Predictions of a model fitted to DFT for possibly hypothetical materials (not simulated directly)

Calculations on P-3m1 HfS2(0001) on I4/mmm Ca2ZnN2(001), fit 3 with ML-r2SCAN+rVV10 (remark: this method failed a lab check) yield a work of separation of 0.75 J/m².
Calculations on YGa2(10-11)/Dy2O3(110) with ML-r2SCAN+rVV10 (remark: this method failed a lab check) yield a work of separation of 1.27 J/m².
With ML-r2SCAN+rVV10, we obtain for ScNiBi(110)/NiFe2O4(011) [spinel (111)] (remark: this method failed a lab check) a work of separation of 2.18 J/m².
With ML-r2SCAN+rVV10, we obtain for SrF2(110)/Lu2O3(100) (remark: this method failed a lab check) a work of separation of 1.62 J/m².
Calculations on ZrRh3(111)/Li3NbO4(100) with ML-r2SCAN+rVV10 (remark: this method failed a lab check) yield a work of separation of 1.31 J/m².
With ML-r2SCAN+rVV10, we obtain for Al(111)/LaMg2(100) (remark: this method failed a lab check) a work of separation of 1.91 J/m².
With ML-r2SCAN+rVV10, we obtain for MgMoN2(10-12)/Mg3NF3(100) (remark: this method failed a lab check) a work of separation of 1.40 J/m².
With ML-r2SCAN+rVV10, we obtain for InP(100)/SrTe(100) (remark: this method failed a lab check) a work of separation of 0.62 J/m².